amorphous Al0.74Zr0.26O0.652N0.652 / ML-r2SCAN+rVV10 (remark: a learned potential made the glass) / Young's modulus E 174 GPa
amorphous C75B25 at 2.933 g/cm³ / ML-r2SCAN+rVV10 (remark: a learned potential made the glass) / Young's modulus E 580 GPa
amorphous B44C27N19H10 (at.%, mass density 3.148 g cm⁻³) / ML-r2SCAN+rVV10 (remark: a learned potential made the glass) / Young's modulus E 604 GPa
amorphous Ge15Te53Se29S3 / ML-r2SCAN+rVV10 (remark: a learned potential made the glass) / Young's modulus E 17.2 GPa
amorphous Hf51Zn38In11 oxide / ML-r2SCAN+rVV10 (remark: a learned potential made the glass) / Young's modulus E 122 GPa
amorphous B0.44Al0.22Zr0.21Si0.13O1.454N0.144 / ML-r2SCAN+rVV10 (remark: a learned potential made the glass) / Young's modulus E 85 GPa
amorphous Zr0.56Al0.28B0.16O1.431N0.233 / ML-r2SCAN+rVV10 (remark: a learned potential made the glass) / Young's modulus E 135 GPa
amorphous Ga34S66 / ML-r2SCAN+rVV10 (remark: a learned potential made the glass) / Young's modulus E 31.9 GPa
amorphous Y72Hf17Ge11 oxide / ML-r2SCAN+rVV10 (remark: a learned potential made the glass) / Young's modulus E 116 GPa
amorphous Si45H55 (at.%, mass density 2.182 g cm⁻³) / ML-r2SCAN+rVV10 (remark: a learned potential made the glass) / Young's modulus E 86 GPa
amorphous (HfO2)0.56(ZrO2)0.341(Al2O3)0.099 / ML-r2SCAN+rVV10 (remark: a learned potential made the glass) / Young's modulus E 147 GPa
amorphous Zr80Ni20 (at.%) / ML-DFT-r2SCAN (remark: a learned potential made the glass; the modulus is about 15% above a fully relaxed glass's) / Young's modulus E 68 GPa
amorphous (TiO2)0.533(SiO2)0.38(Al2O3)0.087 / ML-r2SCAN+rVV10 (remark: a learned potential made the glass) / Young's modulus E 89 GPa
amorphous Ni73Nb8B19 / ML-DFT-r2SCAN (remark: a learned potential made the glass; the modulus is about 15% above a fully relaxed glass's) / Young's modulus E 141 GPa
amorphous Al45Hf38Zr17 oxide / ML-r2SCAN+rVV10 (remark: a learned potential made the glass) / Young's modulus E 151 GPa
amorphous Sb56In44 oxide / ML-r2SCAN+rVV10 (remark: a learned potential made the glass) / Young's modulus E 101 GPa
amorphous (ZnO)0.731(In2O3)0.143(GeO2)0.126 / ML-r2SCAN+rVV10 (remark: a learned potential made the glass) / Young's modulus E 94 GPa
amorphous (ZrO2)0.684(Lu2O3)0.316 / ML-r2SCAN+rVV10 (remark: a learned potential made the glass) / Young's modulus E 130 GPa
amorphous (ZrO2)0.5(MgO)0.306(ZnO)0.173(Y2O3)0.02 / ML-r2SCAN+rVV10 (remark: a learned potential made the glass) / Young's modulus E 128 GPa
amorphous (HfO2)0.528(Al2O3)0.138(Ta2O5)0.119(ZrO2)0.214 / ML-r2SCAN+rVV10 (remark: a learned potential made the glass) / Young's modulus E 137 GPa
amorphous Si71Al29 oxynitride with 38% N / ML-r2SCAN+rVV10 (remark: a learned potential made the glass) / Young's modulus E 151 GPa
amorphous Ba71Al29 oxide / ML-r2SCAN+rVV10 (remark: a learned potential made the glass) / Young's modulus E 48.5 GPa
amorphous Nb36Te43S21 / ML-r2SCAN+rVV10 (remark: a learned potential made the glass) / Young's modulus E 39.6 GPa
amorphous (SiO2)0.714(Ga2O3)0.119(Nb2O5)0.071(SnO2)0.095 / ML-r2SCAN+rVV10 (remark: a learned potential made the glass) / Young's modulus E 63 GPa
amorphous Mg0.62Si0.38O0.661N0.479 / ML-r2SCAN+rVV10 (remark: a learned potential made the glass) / Young's modulus E 144 GPa
amorphous Al23Ni16B41P20 / ML-DFT-r2SCAN (remark: a learned potential made the glass; the modulus is about 15% above a fully relaxed glass's) / Young's modulus E 139 GPa
amorphous Ti67Al21Co12 oxide / ML-r2SCAN+rVV10 (remark: a learned potential made the glass) / Young's modulus E 129 GPa
amorphous Ti49Nb33H18 (mass density 2.452 g cm⁻³) / ML-r2SCAN+rVV10 (remark: a learned potential made the glass) / Young's modulus E 119 GPa
amorphous Pb53Ba25S22 oxide / ML-r2SCAN+rVV10 (remark: a learned potential made the glass) / Young's modulus E 29.0 GPa
amorphous (WO3)0.704(In2O3)0.117(MgO)0.179 / ML-r2SCAN+rVV10 (remark: a learned potential made the glass) / Young's modulus E 50.2 GPa
amorphous Ga15Te70Se15 / ML-r2SCAN+rVV10 (remark: a learned potential made the glass) / Young's modulus E 21.1 GPa
amorphous Co39H61 (mass density 2.279 g cm⁻³) / ML-r2SCAN+rVV10 (remark: a learned potential made the glass) / Young's modulus E 194 GPa